Estimates, from a fitted model

At 300 K, K0.9523Rb0.0397Lu1.096Gd0.03S2 has an ML-estimated total thermal conductivity of 1.9 W/(m K).
C10H2S4O8Ge3 displays an ML-estimated thermal conductivity of 4.58 W m⁻¹ K⁻¹.